Values estimated by a neural network for known or invented materials (not calculations)

With ML-r2SCAN+rVV10, we obtain for La6SbTe4As3P2 (C2/m) a Debye temperature T_D of 239 K.
With ML-DFT-r2SCAN, we obtain for VNiHfBr (I-4m2) a Debye temperature T_D of 240 K.
With ML-DFT-r2SCAN, we obtain for Cu19In16Ti2 (P63/m) a Debye temperature T_D of 284 K.
With ML-DFT-r2SCAN, we obtain for Zr4SiGeC2 (P-6m2) a Debye temperature T_D of 517 K.
With ML-DFT-r2SCAN, we obtain for Ba3Sr3Sn4Ge4 (P42/mnm) a Debye temperature T_D of 217 K.
Calculations on Nb4Sn3Au (Pm) with ML-DFT-r2SCAN yield a Debye temperature T_D of 283 K.
With ML-DFT-r2SCAN, we obtain for Pd3Cu2GaZn2Y2 (P-4m2) a Debye temperature T_D of 194 K.
With ML-DFT-r2SCAN, we obtain for NbTi16Ta3Se32 (Pmma) a Debye temperature T_D of 306 K.
With ML-DFT-r2SCAN, we obtain for Rh2PtZnZr3 (Pbam) a Debye temperature T_D of 291 K.
With ML-DFT-r2SCAN, we obtain for Cr5Al9CeC15 (C2/m) a Debye temperature T_D of 799 K.
With ML-r2SCAN+rVV10, we obtain for As2Ge3 (P21/c) a Debye temperature T_D of 293 K.
With ML-DFT-r2SCAN, we obtain for La2NiAu4Ge3 (P-4m2) a Debye temperature T_D of 202 K.
With ML-DFT-r2SCAN, we obtain for ZrAuInGa (Pmmm) a Debye temperature T_D of 277 K.
With ML-r2SCAN+U, we obtain for cubic double perovskite TaCrSr2O6 a Debye temperature T_D of 592 K.
Calculations on CuZrHfY4O11 (P21) with ML-DFT-r2SCAN yield a Debye temperature T_D of 468 K.
With ML-r2SCAN+rVV10, we obtain for terbium thiophosphate (P21/c) a Debye temperature T_D of 242 K.
With ML-r2SCAN+rVV10, we obtain for Pd2O5S (P222) a Debye temperature T_D of 342 K.
With ML-DFT-r2SCAN, we obtain for TaSrF7 (P21/m) a Debye temperature T_D of 326 K.
Calculations on Nb3MgCa4O12 (Im-3m) with ML-DFT-r2SCAN yield a Debye temperature T_D of 634 K.
With ML-DFT-r2SCAN, we obtain for PdLa3P3 (Imm2) a Debye temperature T_D of 290 K.
With ML-DFT-r2SCAN, we obtain for Ni2Co43Cs (P-31m) a Debye temperature T_D of 362 K.
Calculations on In2VCr (P4/mmm) with ML-DFT-r2SCAN yield a Debye temperature T_D of 316 K.
With ML-DFT-r2SCAN, we obtain for LiNaHGeB3O8 (P21/c) a Debye temperature T_D of 535 K.
With ML-r2SCAN+rVV10, we obtain for TaOCl3 (P-421m) a Debye temperature T_D of 222 K.
Calculations on Au2NiIn (P4/mmm) with ML-DFT-r2SCAN yield a Debye temperature T_D of 185 K.
With ML-DFT-r2SCAN, we obtain for Co5TeAu8 (F-43m) a Debye temperature T_D of 186 K.
With ML-DFT-r2SCAN, we obtain for SiNbP3O12 (R3c) a Debye temperature T_D of 569 K.
Calculations on CuRh2Sb (I4/mmm) with ML-DFT-r2SCAN yield a Debye temperature T_D of 342 K.
Calculations on K2AgAsSe4 (P-1) with ML-r2SCAN+rVV10 yield a Debye temperature T_D of 163 K.
With ML-r2SCAN+rVV10, we obtain for nickel metasilicate (R-3m) a Debye temperature T_D of 619 K.
With ML-DFT-r2SCAN, we obtain for TaPdO4 (I41md) a Debye temperature T_D of 443 K.
With ML-DFT-r2SCAN, we obtain for ScHf4P5 (R-3m) a Debye temperature T_D of 394 K.